Estimates, from a fitted model

Columns: ML-estimated average volume per atom [Å³]; ML-estimated highest optical phonon frequency [cm^-1]
Ta2Ca4O9: 12.99, 802
PdLaSe3Cl7: 28.2, 407
As3Cs8GeSb: 42.0, 239
FeC: 8.36, 726
BeNa6S4: 20.5, 526
Ag2BrPO3: 15.90, 1017
BiCrAg2: 19.52, 170
FeCaPEu2O6: 13.49, 856